Within ML-r2SCAN+rVV10, Ag3TiS4 (P-43m, no. 215) is found to have a predicted band gap E_g of 0.0 eV.
Ca2Pt3Bi2 (C2/m) was studied in ML-DFT-r2SCAN, where its shear elastic modulus equals 20 GPa.
Interstitial S in FrYS2 (R-3m) (in the growth that favours it most) was studied in ML-r2SCAN+rVV10 with HSE06 band edges (remark: further charges may be stable), where its formation energy ΔE_f with the Fermi level at the center of the bandgap equals 1.4 eV.
Within ML-DFT-r2SCAN, RbVO(P2O7) (P2_1/c, no. 14) is found to have a hole effective mass of 11 m0.
In6Te5Pt6Se10(0 0 1) surface (P2/m, no. 10) was studied in ML-DFT-r2SCAN, where its work function equals 5.3 eV.
a Ca/amorphous Al2O3 gate stack, with 2 O/nm² at the interface was studied in ML-DFT-r2SCAN (remark: a learned potential made the glass; this method failed a lab check), where its EWF equals 3.2 eV.
A dilute Au impurity in Cr (Im-3m, no. 229) was studied in ML-DFT-r2SCAN, where its heat of solution ΔH_sol from the pure element equals 1.0 eV.
Within ML-DFT-r2SCAN, CaY8Bi7Te24 (R3m) is found to have an incompressibility of 21 GPa.